A fitted model's guesses for possibly hypothetical materials:

With ML-r²SCAN+rVV10, we obtain for amorphous Si0.81Ca0.14Ba0.05O1.81 (remark: a learned potential made the glass) a mass density of 2.58 g cm⁻³.
Calculations on amorphous Ge54Se46 with ML-r²SCAN+rVV10 (remark: a learned potential made the glass) yield a mass density of 4.82 g cm⁻³.
With ML-r²SCAN+rVV10, we obtain for amorphous Hf0.61Y0.29La0.1O1.805 (remark: a learned potential made the glass) a mass density of 7.92 g cm⁻³.
Calculations on amorphous La0.51Hf0.42Ti0.07O1.745 with ML-r²SCAN+rVV10 (remark: a learned potential made the glass) yield a mass density of 7.34 g cm⁻³.
Calculations on amorphous Al24B27Fe49 with ML-r2SCAN (remark: a learned potential made the glass) yield a mass density of 5.75 g cm⁻³.
With ML-r²SCAN+rVV10, we obtain for amorphous Ta0.59Ga0.41O2.09 (remark: a learned potential made the glass) a mass density of 6.67 g cm⁻³.
With ML-r²SCAN+rVV10, we obtain for amorphous Nb0.58Ba0.42O1.87 (remark: a learned potential made the glass) a mass density of 4.86 g cm⁻³.
With ML-r²SCAN+rVV10, we obtain for amorphous Si46Al40P14 oxynitride with 30% N (remark: a learned potential made the glass) a mass density of 2.81 g cm⁻³.
Calculations on amorphous Co59N11Nb30 with ML-r2SCAN (remark: a learned potential made the glass) yield a mass density of 8.61 g cm⁻³.
Calculations on amorphous Pt25Ti53Zr22 with ML-r2SCAN (remark: a learned potential made the glass) yield a mass density of 8.79 g cm⁻³.
Calculations on amorphous C65La35 oxynitride with 80% N with ML-r²SCAN+rVV10 (remark: a learned potential made the glass) yield a mass density of 5.13 g cm⁻³.
With ML-r²SCAN+rVV10, we obtain for amorphous In0.67Zn0.24Sn0.09O1.425 (remark: a learned potential made the glass) a mass density of 6.65 g cm⁻³.
With ML-r²SCAN+rVV10, we obtain for amorphous Al0.41Mg0.34Sr0.25OxNy (N/(N+O) = 0.08) (remark: a learned potential made the glass) a mass density of 3.46 g cm⁻³.
Calculations on amorphous Hf0.53Si0.32Zr0.15OxNy (N/(N+O) = 0.2) with ML-r²SCAN+rVV10 (remark: a learned potential made the glass) yield a mass density of 6.86 g cm⁻³.
With ML-r²SCAN+rVV10, we obtain for amorphous Al34Si30Hf28N8 oxide (remark: a learned potential made the glass) a mass density of 4.84 g cm⁻³.
With ML-r²SCAN+rVV10, we obtain for amorphous Zr74Si15Hf11 oxide (remark: a learned potential made the glass) a mass density of 5.49 g cm⁻³.
Calculations on amorphous In7S66Zn27 with ML-r²SCAN+rVV10 (remark: a learned potential made the glass) yield a mass density of 3.33 g cm⁻³.
With ML-r²SCAN+rVV10, we obtain for amorphous Na0.45Ge0.44Zr0.11O1.325 (remark: a learned potential made the glass) a mass density of 3.83 g cm⁻³.
Calculations on amorphous Nb51S32W17 with ML-r²SCAN+rVV10 (remark: a learned potential made the glass) yield a mass density of 8.77 g cm⁻³.
Calculations on amorphous Hf0.74Al0.26OxNy (N/(N+O) = 0.3) with ML-r²SCAN+rVV10 (remark: a learned potential made the glass) yield a mass density of 8.55 g cm⁻³.
Calculations on amorphous Ti0.78Pb0.22O1.78 with ML-r²SCAN+rVV10 (remark: a learned potential made the glass) yield a mass density of 5.20 g cm⁻³.
With ML-r²SCAN+rVV10, we obtain for amorphous In36Sb44Si20 (remark: a learned potential made the glass) a mass density of 5.92 g cm⁻³.
With ML-r²SCAN+rVV10, we obtain for amorphous Hf29Al28Ti25La18 oxide (remark: a learned potential made the glass) a mass density of 6.00 g cm⁻³.
With ML-r²SCAN+rVV10, we obtain for amorphous As19Ga35Se46 (remark: a learned potential made the glass) a mass density of 4.80 g cm⁻³.